compound	space group	case	method	remark	result
stack with a mixed oxide of lutetium (75%) and magnesium (25%) between amorphous SiO₂ and amorphous HfO₂	-	-	ML-DFT-r2SCAN	a learned potential made the glass; this method failed a lab check; the HfO2 is largely crystalline	ΔVth -0.264 V
TaS₂/1L HfSe₂	-	-	ML-r2SCAN+rVV10	-	energy per unit area to separate the interface into unrelaxed slabs 0.26 J/m2
cesium rubidium neptunium fluoride CsRb₂NpF₇	C2, #5	-	ML-DFT-r2SCAN	-	hole mass 48 m0
CaRuO₃ (calcium ruthenium trioxide)	Pm3̄m, #221	(210) surface	ML-DFT-r2SCAN	-	E_vac − EF 4.10 eV
SiGe(100)–Nb₃Sn interface	-	-	ML-r2SCAN with HSE06 band edges	this method failed a lab check	ΦBn 0.55 eV
Zr (zirconium)	P6₃/mmc, #194	dilute Ga solute	ML-DFT-r2SCAN	-	heat of solution with respect to the pure elemental solute -0.88 eV
monolayer MoTe2 on NiSi2(110)	-	-	ML-r2SCAN+rVV10 with HSE06 band edges	this method failed a lab check	ΦBn 0.81 eV
Ga-Ni-Sn-Au compound Ga₂Ni₂SnAu	P4/mmm, #123	-	ML-DFT-r2SCAN	-	elastic shear modulus 35.4 GPa
CuAu(101) on ZrSiO4(100) (zircon structure)	-	-	ML-r2SCAN+rVV10	this method failed a lab check	separation work 0.75 J/m2
Cd₂GeAs₄ (100) surface	Pnma, #62	from the bulk band edges	ML-DFT-HSE06	-	ionization potential 5.04 eV
junction between In₀.₀₆₂₅Al₀.₂₅Ga₀.₆₈₇₅As and InP (substrate: In₀.₆₈₇₅Ga₀.₃₁₂₅P(001))	-	-	ML-HSE06 + SOC	this method failed a lab check	barrier height for electrons going from In₀.₀₆₂₅Al₀.₂₅Ga₀.₆₈₇₅As to InP -0.21 eV
DyRuZn	Pnma	-	ML-DFT-r2SCAN	-	bulk modulus B 114 GPa
Y₂ScFeCo₂Si₄	P4̄m2, #115	-	ML-DFT-r2SCAN	-	predicted band-gap energy 0.00 eV
barium manganese oxide Ba₈Mn₈O₂₁	C2, #5	(001) surface	ML-DFT-r2SCAN	-	γ_surf 1.03 J/m2
GdIrO3	Pnma	(121) surface	ML-DFT-r2SCAN	-	adsorption energy E_ads of O at the r2SCAN level 0.31 eV
Ag₂VO₃(OH)	P2₁, #4	(101) surface	ML-r2SCAN+rVV10	-	ionization potential 6.10 eV